monoclinic Co1 O6 Ru1 Te1 (C2/c, monoclinic), (001) slab, from the bulk band edges | ML-r²SCAN+U | E_vac − E_VBM 6.10 eV
orthorhombic Au1 Ca1 F1 Se1 (Cmme, orthorhombic), (111) slab, from the bulk band edges | ML-r2SCAN | E_vac − E_VBM 4.81 eV
YMgAuO3 (R-3m), (01-18) surface, from the bulk band edges | ML-HSE06 | E_vac − E_VBM 5.22 eV
rhombohedral Rb1 Se2 Y1 (R-3m, rhombohedral), (10-14) slab, from the bulk band edges | ML-HSE06 | E_vac − E_VBM 5.02 eV
monoclinic Mg5 Mn1 Se6 (C2/m, monoclinic), (60-1) slab, from the bulk band edges | ML-r2SCAN | E_vac − E_VBM 4.98 eV
cubic lithium hexafluorosilicate (Li2SiF6) (Fm-3m, cubic), (111) slab, from the bulk band edges | ML-r2SCAN | E_vac − E_VBM 9.48 eV
monoclinic Cu1 F12 V2 (Cc, monoclinic), (010) slab, from the bulk band edges | ML-HSE06 | E_vac − E_VBM 10.76 eV
orthorhombic Ni11 O13 Zn2 (Immm, orthorhombic), (012) slab, from the bulk band edges | ML-HSE06 | E_vac − E_VBM 5.58 eV